# Predictions of a model fitted to DFT for materials that may not exist (not calculations)

formula & space group & functional & predicted band gap in the presence of spin-orbit coupling [eV] \\
\hline
MgPdNi4As & P4/mmm & ML-DFT (r2SCAN) & 0.00 \\
Y-Ru-In compound Y$_{2}$Ru$_{4}$In$_{3}$ & Cmce & ML-DFT (r2SCAN) & 0.00 \\
Sr3Au9In2 & Immm & ML-DFT (r2SCAN) & 0.00 \\
BaPd3As2 & P6/mmm & ML-DFT (r2SCAN) & 0.00 \\